Crystal	Method	Schottky barrier to the conduction band [eV]
In(101) on Sc2Si2O7(111) (thortveitite structure)	ML-r2SCAN+rVV10 with HSE06 band edges	1.91
Ag(111)/BN(110) (zinc blende structure) interface	ML-r2SCAN+rVV10 with HSE06 band edges	2.07
Pd(111) on MgF2(110) (rutile structure)	ML-r2SCAN+rVV10 with HSE06 band edges	3.52
Au(001)/Li2SiO3(100) (lithium metasilicate structure) interface	ML-r2SCAN+rVV10 with HSE06 band edges	4.26
Pd(111) on SiC(11−20) (4H structure)	ML-r2SCAN+rVV10 with HSE06 band edges	1.77
Pd(001)/C(001) (diamond structure) interface	ML-r2SCAN+rVV10 with HSE06 band edges	4.46
Re(0001) on Sb2O3(100) (valentinite structure)	ML-r2SCAN+rVV10 with HSE06 band edges	1.18
Fe(110) on LiF(001) (rock salt structure)	ML-r2SCAN+rVV10 with HSE06 band edges	5.75
In(101)/Al2O3(100) (β-gallia structure) interface	ML-r2SCAN+rVV10 with HSE06 band edges	2.43
Pt3Sn(111)/BaO(001) (rock salt structure) interface	ML-r2SCAN+rVV10 with HSE06 band edges	1.70
Pb(111) on LiCl(110) (rock salt structure)	ML-r2SCAN+rVV10 with HSE06 band edges	3.79
Cu(111) on LaGaO3(120) (orthorhombic perovskite structure)	ML-r2SCAN+rVV10 with HSE06 band edges	2.44